Ni3P4O6F6 [I-43m] by ML-r2SCAN+U shifted to the HSE06 gap => estimated onset above band gap 0.081 eV
CuFe(SO₄)₂ [#65] by ML-r2SCAN+U shifted to the HSE06 gap => estimated onset above band gap 0.102 eV
Ba4As2Se [I-42d] by ML-r2SCAN+rVV10 shifted to the HSE06 gap => estimated onset above band gap 0.089 eV
Ca3Zr2Ti4Be3O18 [Pmc21] by ML-r2SCAN+U shifted to the HSE06 gap => estimated onset above band gap 0.232 eV
LaMg₂NbN₄ [#31] by ML-r2SCAN shifted to the HSE06 gap => estimated onset above band gap 0.403 eV
C₁₄H₁₀Al₁₀ [#2] by ML-r2SCAN+rVV10 shifted to the HSE06 gap => estimated onset above band gap 0.345 eV
RbLi₂Zn₃H₉ [#166] by ML-r2SCAN shifted to the HSE06 gap => estimated onset above band gap 0.772 eV
Sr₃TiN₃H [#63] by ML-r2SCAN+rVV10 shifted to the HSE06 gap => estimated onset above band gap 0.203 eV
C4H20Cl8N2O4Sb2 [P21/c] by ML-r2SCAN shifted to the HSE06 gap + spin-orbit coupling => estimated onset above band gap 0.049 eV
CaBiPO₅ [#14] by ML-r2SCAN shifted to the HSE06 gap => estimated onset above band gap 0.136 eV
C₅H₅AuClOP [#43] by ML-r2SCAN+rVV10 shifted to the HSE06 gap => estimated onset above band gap 0.086 eV
ordered K₂Zn₀.₅Hg₁.₅PbSe₄ [#2] by ML-r2SCAN+rVV10 shifted to the HSE06 gap => estimated onset above band gap 0.235 eV
RbCaYAt6 [P1] by ML-r2SCAN+rVV10 shifted to the HSE06 gap => estimated onset above band gap 0.158 eV
C₁₆H₁₆ClBrO₂S₂ [#7] by ML-r2SCAN+rVV10 shifted to the HSE06 gap => estimated onset above band gap 0.047 eV
C27H27PO4 [P1] by ML-r2SCAN+rVV10 shifted to the HSE06 gap => estimated onset above band gap 0.031 eV
Pb₂(CO₃)(Se₂O₃) [#62] by ML-r2SCAN shifted to the HSE06 gap => estimated onset above band gap 0.242 eV
Sr2SbO2SBr [P21/m] by ML-r2SCAN+rVV10 shifted to the HSE06 gap => estimated onset above band gap 0.244 eV
KUO3I [Cmcm] by ML-r2SCAN shifted to the HSE06 gap => estimated onset above band gap 0.122 eV
Bi₇V₂₄AsO₇₂ [#5] by ML-r2SCAN shifted to the HSE06 gap => estimated onset above band gap 0.113 eV
LiCaCeAgO4 [P2] by ML-r2SCAN shifted to the HSE06 gap => estimated onset above band gap 0.132 eV
Ba4Mg3SnSb4O15 [C2/m] by ML-r2SCAN shifted to the HSE06 gap => estimated onset above band gap 0.304 eV
Na₂UTl₂S₅ [#87] by ML-r2SCAN shifted to the HSE06 gap + spin-orbit coupling => estimated onset above band gap 0.226 eV
RaCdH4 [P1] by ML-r2SCAN shifted to the HSE06 gap => estimated onset above band gap 0.356 eV
Sn₃H₅I [#63] by ML-r2SCAN shifted to the HSE06 gap => estimated onset above band gap 0.276 eV